Surrogate-model predictions

When a C atom at an interstitial site paired with a Li interstitial in monoclinic HfO2 is calculated with surrogate HSE06 (remark: shallow levels aren't counted), the -2/-3 level relative to the VBM is 5.45 eV.